Approximate values from a learned model for known or invented materials:

ML-r2SCAN meta-GGA predicts that Pd5Pb3 (C2/c) has an unscreened plasma frequency of 3.61 eV. ML-r2SCAN+rVV10 predicts that the PdBi2–monolayer palladium disulfide interface has a rigid work of separation of 0.39 J/m^2. ML-r2SCAN+rVV10 predicts that Rb3TlCe2S6 (I-43m) has an estimated E_gap of 0.77 eV. ML-r2SCAN meta-GGA gives Be2Sr5 (C2/c) an unscreened plasma frequency of 1.66 eV.